# Values estimated by a neural network for materials that may not exist (not calculations)

ML-r2SCAN run on Au3 Mg4 in R-3m finished: ħω_p = 6.44 eV
ML-r2SCAN+rVV10 run on Al2 S2 Se1 in C2/m, (1 0 0) facet finished: γ_surf = 0.21 J/m²
ML-r2SCAN run on Br4 Pd1 Tl2 in P4/mmm finished: ε∞ (r2SCAN) = 4.43
an ML model of a learned potential run on amorphous (Y0.8Al0.2)2O3 finished: mass density (ρ) = 4.67 g cm⁻³